(101)-oriented Cd3O2S surface (space group Cc) / ML-r²SCAN+rVV10 / valence band maximum below the vacuum level: 6.14 eV
SiO2 covered by SrCu / ML-DFT (r2SCAN) (remark: a learned potential made the glass; this method failed a lab check) / WF_eff: 2.93 eV
CaSc2O4 (space group Cmcm), Ca vacancy / ML-hybrid DFT (HSE06) (remark: further charges may be stable) / (0/+) charge transition level above the VBM: 0.87 eV
laitakarite (Bi4Se2S) / ML-r²SCAN+rVV10 / estimated energy band gap: 0.00 eV
SrPd4In2 (space group I4/mcm) / ML-hybrid DFT (HSE06) / estimated energy band gap: 0.00 eV
NbTaO5/InP / ML-r²SCAN with hybrid band edges (remark: a learned potential made the glass; this method failed a lab check) / conduction-edge offset (insulator relative to the semiconductor): 1.42 eV
LaAlN2 (space group Pnma) / ML-DFT (r2SCAN) / estimated energy band gap: 1.20 eV
Na2AuAl (space group Cmcm) / ML-r²SCAN+rVV10 / rigidity modulus: 15.0 GPa
MoBO3 (space group Cmcm), vacancy-mediated boron self-diffusion, ion charge: 2, path: the easiest / ML-r²SCAN on a learned potential's paths / Em: 2.23 eV
ordered Ga0.5Al0.5F3 (space group R-3), Mg(Ga), Δμ at the growth limit of lowest defect ΔHf / ML-r²SCAN with HSE06 band edges (remark: further charges may be stable) / energy of defect formation with the Fermi level at the gap centre: -0.46 eV
Pd, dilute Se solute / ML-DFT (r2SCAN) / enthalpy of dissolution of the solute from its elemental form: -0.06 eV
(112)-oriented KCd2AcF8 surface (space group I-4m2) / ML-DFT (r2SCAN) / valence band maximum below the vacuum level: 8.06 eV
NaAg7Ta8O24 (space group R3) / ML-r²SCANh / ion-clamped dielectric constant: 5.20
Sc4SiPo3Te14 (space group P2) / ML-DFT (r2SCAN) / average linear thermal expansion coefficient at 300 K: 14.6 10⁻⁶/K
Cs2CdGeS4 (space group Pca21) / ML-r²SCAN+rVV10 / formation enthalpy: -1.06 eV per atom
Pnnm OsSb2(101) on F-43m InSb(110) / ML-r²SCAN+rVV10 with HSE06 band edges / valence band discontinuity ΔEv (positive if higher in the film): -0.05 eV
amorphous Si58Hf33Y9 oxide / ML-r²SCAN with HSE06's shift (remark: a learned potential made the glass; this method failed a lab check) / estimated Tauc gap: 6.16 eV
(101)-oriented Sr5ZnIn2 surface (space group P4/mmm) / ML-DFT (r2SCAN) / carbon adsorption energy calculated with the r²SCAN functional: 2.90 eV
a-W63B27Cr10 / ML-DFT (r2SCAN) (remark: a learned potential made the glass) / mass density: 15.87 g/cm3
Ag6CdCl8 (space group Fm-3m), Ag(Cd) / ML-hybrid DFT (HSE06) (remark: further charges may be stable) / (-/0) charge transition level above the VBM: 0.44 eV
V2O5(001)–Ti(0001) interface / ML-r²SCAN+rVV10 with HSE06 band edges / φBn: 0.44 eV
Fe4NiRh5 (space group P4/mmm) / ML-r²SCAN, quasi-harmonic to first order / mean linear thermal expansion coefficient at 300 K from r2SCAN: 9.7 10⁻⁶/K
In0.375Al0.625As0.6875P0.3125/Si1−xGex (x = 0.25) heterojunction grown on Si0.5Ge0.5(110) / ML-HSE06 + spin-orbit coupling (remark: this method failed a lab check) / conduction band discontinuity ΔEc (positive if higher in the second layer): -0.04 eV
GeS2 (space group I-42d), Ga(Ge) / ML-r²SCAN with HSE06 band edges (remark: further charges may be stable) / (-/0) charge transition level above the VBM: 0.83 eV